| Compound | Space group | Functional | Result |
|---|---|---|---|
| Ca2Rh | Fm-3m, cubic | ML-r²SCAN | ħω_p (intraband, unscreened) 3.84 eV |
| Na3AsTe3 | P213, cubic | ML-HSE | estimated Eg^SOC 1.82 eV |
| Sc2MoLa | P4/mmm, tetragonal | ML-r²SCAN | elastic stiffness constant C13 38 GPa |
| YO3 | Pm-3m, cubic | ML-r2SCAN+rVV10 | mass per unit volume 4.32 g/cm³ |
| Zn6In2Te5Se4 | P-1, triclinic | ML-r2SCAN+SOC | VB spin splitting 0.00 meV |
| ZrCoIn5 | P4/mmm, tetragonal | ML-r²SCAN | minimum unscreened ħω_p over polarizations 3.37 eV |
| Sc2Ag4Zn3 | Fmmm, orthorhombic | ML-r²SCAN | resistivity–mean free path product along the best axis 12.0 ×10⁻¹⁶ Ω m² |
| KAg3Ge3 | Pmmn, orthorhombic | ML-r²SCAN | elastic stiffness constant C12 37 GPa |